Estimates for ideal, clean interfaces

Within ML-predicted r2SCAN+rVV10, a NaInS₂(101̄1) [R3̄m]/CaF₂(111) [Fm3̄m] stack is found to have an ideal work of separation of 0.38 J/m².
I4/mcm Co2B(110) on P-62m CaAgAs(10-10) was studied in ML-predicted r2SCAN+rVV10 (remark: this method failed a lab check: work of separation), where its ideal work of separation equals 2.93 J/m².
Within ML-predicted r2SCAN+rVV10, P-6m2 WN(0001) on Fd-3m Si(111) (remark: this method failed a lab check: work of separation) is found to have an ideal work of separation of 4.05 J/m².
Within ML-predicted r2SCAN+rVV10, a LaN(100) [Fm3̄m]/LiBr(100) [Fm3̄m] stack is found to have an ideal work of separation of 0.68 J/m².
an IrO₂(110) [P4₂/mnm]/MnGa(001) [P4/mmm] stack was studied in ML-predicted r2SCAN+rVV10, where its ideal work of separation equals 4.32 J/m².
an InSbS₃(001) [Pnma]/BaAgP(0001) [P6₃/mmc] stack was studied in ML-predicted r2SCAN+rVV10, where its ideal work of separation equals 0.8 J/m².
Within ML-predicted r2SCAN+rVV10, a Pm(0001) [P6₃/mmc]/In₄Sn₃O₁₂(011̄) [P1̄] stack (remark: this method failed a lab check: work of separation) is found to have an ideal work of separation of 3.9 J/m².
Within ML-predicted r2SCAN+rVV10, a TiTc(110) [Pm3̄m]/YbHg(110) [Pm3̄m] stack is found to have an ideal work of separation of 2.69 J/m².
Within ML-predicted r2SCAN+rVV10, a Cu(110) [Fm3̄m]/Ca₂Ge(011) [Pnma] stack (remark: this method failed a lab check: work of separation) is found to have an ideal work of separation of 2.08 J/m².
a Ti₃AlN(100) [Pm3̄m]/V₂B₃(010) [Cmcm] stack was studied in ML-predicted r2SCAN+rVV10, where its ideal work of separation equals 6.16 J/m².
Within ML-predicted r2SCAN+rVV10, a CsH(100) [Fm3̄m]/CuSbS₂(001) [Pnma] stack is found to have an ideal work of separation of 0.47 J/m².
a ScTaO₄(110) [P2/c]/HfSe₃(101̄) [P2₁/m] stack was studied in ML-predicted r2SCAN+rVV10, where its ideal work of separation equals 0.66 J/m².
I4/mmm NbPd3(001) on P63/mmc Ti(0001) was studied in ML-predicted r2SCAN+rVV10, where its ideal work of separation equals 4.98 J/m².
Within ML-predicted r2SCAN+rVV10, an Y₂C(0001) [R3̄m]/Nb₃Au(111) [Pm3̄n] stack is found to have an ideal work of separation of 2.72 J/m².
a LaNi₂(111) [Fd3̄m]/Ta₆S(001) [C2/c] stack was studied in ML-predicted r2SCAN+rVV10, where its ideal work of separation equals 3.57 J/m².
I4/m Zr5Te4(110) on Pm-3m ZrIr3(100) was studied in ML-predicted r2SCAN+rVV10, where its ideal work of separation equals 2.76 J/m².
an Ag₂BaSnSe₄(001) [I222]/CdSe(112̄0) [P6₃mc] stack was studied in ML-predicted r2SCAN+rVV10, where its ideal work of separation equals 0.63 J/m².
P21/c LaTaO4(100) on R-3m KLaO2(10-14) was studied in ML-predicted r2SCAN+rVV10, where its ideal work of separation equals 1.11 J/m².
I-4 Cu2ZnSnSe4(100) on Fm-3m NaCl(100) was studied in ML-predicted r2SCAN+rVV10, where its ideal work of separation equals 0.16 J/m².
Within ML-predicted r2SCAN+rVV10, a TmTl(110) [Pm3̄m]/RuSb₂(110) [Pnnm] stack (remark: this method failed a lab check: work of separation) is found to have an ideal work of separation of 1.78 J/m².
a BaSiF₆(101̄0) [R3̄m]/BN(100) [F4̄3m] stack was studied in ML-predicted r2SCAN+rVV10, where its ideal work of separation equals 0.55 J/m².
Within ML-predicted r2SCAN+rVV10, a V₈N(100) [P4₂/mnm]/CoSi(110) [P2₁3] stack is found to have an ideal work of separation of 4.71 J/m².
Within ML-predicted r2SCAN+rVV10, Immm V3B4(001) on I4/mmm In(001) is found to have an ideal work of separation of 3.1 J/m².
a Hf₃Ge₂(110) [P4/mbm]/LaCu₂(0001) [P6/mmm] stack was studied in ML-predicted r2SCAN+rVV10, where its ideal work of separation equals 3.53 J/m².
a Pt(111)/IrO₂(100) stack was studied in ML-predicted r2SCAN+rVV10 (remark: this method has passed no lab check, and failed one on pairs that react), where its ideal work of separation equals 2.5 J/m².
a Pt₃Si(110) [C2/m]/ZnPtF₆(011̄2) [R3̄] stack was studied in ML-predicted r2SCAN+rVV10 (remark: this method failed a lab check: work of separation), where its ideal work of separation equals 0.95 J/m².
Within ML-predicted r2SCAN+rVV10, a NaH(100) [Fm3̄m]/Ag₂SiO₃(010) [P2₁2₁2₁] stack is found to have an ideal work of separation of 1.35 J/m².
Within ML-predicted r2SCAN+rVV10, P-421m BaS3(101) on R-3m Th3N4(0001) is found to have an ideal work of separation of 0.79 J/m².
Within ML-predicted r2SCAN+rVV10, a Pa(101) [I4/mmm]/AgInTe₂(110) [I4̄2d] stack (remark: this method failed a lab check: work of separation) is found to have an ideal work of separation of 2.05 J/m².
Within ML-predicted r2SCAN+rVV10, an Y₂C₃(100) [I4̄3d]/ThN(100) [Fm3̄m] stack is found to have an ideal work of separation of 1.65 J/m².
Within ML-predicted r2SCAN+rVV10, R-3c LaCuO3(11-20) on P-43m Cu3TaS4(110) (remark: this method failed a lab check: work of separation) is found to have an ideal work of separation of 1.34 J/m².
a CaTi₂O₄(001) [Cmcm]/La₂BiO₂(101) [I4/mmm] stack was studied in ML-predicted r2SCAN+rVV10, where its ideal work of separation equals 1.18 J/m².